Estimates, from a fitted model

# ML-estimated bulk modulus [GPa]; ML-estimated thermal conductivity [W/(cm K)]
Ba₃As₂F₁₆: 42.4 0.017
Mg₀.₂Al₀.₈: 65 0.9
Fe₁.₇₆Ti₀.₃F₂.₂₄ (Pm-3m, No. 221): 92 0.022
Li₂Zn₀.₅Cu₀.₅Cl₄: 28.0 0.012
Zn₂.₉₉Y₀.₀₁Sb₂: 51 0.019
Tm₂Mn₂ZnSn₄: 74 0.09
SmNiS3: 90 0.020
TaFeP: 239 0.09